Estimated by a model fitted to DFT

[estimated HSE] cuprite Cu2O, K-for-Cu substitution next to an Al-for-Cu substitution: E_bind ((Al_Cu-K_Cu)^{0} from Al_Cu^{0} + K_Cu^{0}, positive means attraction) = 0.12 eV
[ML-estimated HSE] m-HfO2, Ta-for-Hf substitution next to a Ni-for-Hf substitution: E_bind ((Ni_Hf-Ta_Hf)^{-} from Ni_Hf^{2-} + Ta_Hf^{+}, positive means attraction) = 0.61 eV
[surrogate HSE] Si-I, interstitial Li atom next to an interstitial F atom: E_bind ((F_i-Li_i)^{2+} from F_i^{+} + Li_i^{+}, positive means attraction) = -0.14 eV
[ML-estimated HSE] α-Al2O3 in R-3c, Be on Al's site next to Sn on Al's site: E_bind ((Be_Al-Sn_Al)^{2-} from Be_Al^{-} + Sn_Al^{-}, positive means attraction) = -0.11 eV
[surrogate HSE] alpha-quartz SiO2, interstitial Cu atom next to a P-for-Si substitution: E_bind ((P_Si-Cu_i)^{2+} from P_Si^{+} + Cu_i^{+}, positive means attraction) = -1.29 eV
[ML-HSE] C in Fd-3m, interstitial Cl atom next to a substitutional Sn impurity: E_bind ((Sn_C-Cl_i)^{+} from Sn_C^{0} + Cl_i^{+}, positive means attraction) = 0.47 eV
[ML-estimated HSE] ordered Hf0.5Zr0.5O2 in Pc, interstitial Li atom next to an interstitial H atom, ordered mixed crystal: E_bind ((H_i-Li_i)^{2-} from H_i^{-} + Li_i^{-}, positive means attraction) = 0.36 eV
[ML-predicted HSE] α-quartz GeO2, Li-for-Ge substitution next to an Al-for-Ge substitution: E_bind (neutral pair from neutral constituents, positive means attraction) = 1.77 eV